Machine-learning estimates, not calculations

Crystal	Theory	Remark	Result
P21/c Pd7Se2(001) on Pm-3m NbRh3(100)	estimated r2SCAN+rVV10	-	work per unit area to separate the interface into two free surfaces 4.07 J m⁻²
Sr(111) in contact with rutile-type GeO2(110)	estimated r2SCAN+rVV10	this method failed a lab check: a work of adhesion's change between two substrates	reversible work per unit area to separate the interface into two free surfaces 2.36 J m⁻²
Im-3m K(100) on P21/m ZrTe3(001)	estimated r2SCAN+rVV10	-	work per unit area to separate the interface into two free surfaces 1.04 J m⁻²
Fd-3m Fe3O4(100) on a Fm-3m Co2MnSn(100) substrate	estimated r2SCAN+rVV10	-	work per unit area to separate the interface into two free surfaces 3.09 J m⁻²
C2/m SrBi2O4(100) on an I-42d AgInSe2(110) substrate	estimated r2SCAN+rVV10	-	work per unit area to separate the interface into two free surfaces 0.45 J m⁻²
P42/mnm MoO2(100) on Fm-3m Au(111)	estimated r2SCAN+rVV10	-	work per unit area to separate the interface into two free surfaces 0.63 J m⁻²
Ca(001) in contact with C54-type TiSi2(001)	estimated r2SCAN+rVV10	this method has passed no lab check, and failed one on pairs that react	reversible work per unit area to separate the interface into two free surfaces 1.72 J m⁻²
Pm-3m ZrRh3(100) on a P6_3/mmc PtSn(10-10) substrate	estimated r2SCAN+rVV10	-	work per unit area to separate the interface into two free surfaces 2.98 J m⁻²